Surrogate-model predictions

## monoclinic HfTe3(001) with a cubic YSe(100) overlayer
ML-estimated r²SCAN+rVV10 results
separation work: 1.2 J m⁻²

## orthorhombic OsP2(010) with a bcc Na(110) overlayer
ML-estimated r²SCAN+rVV10 results
remark: this method failed a lab check: work of separation
separation work: 1.4 J m⁻²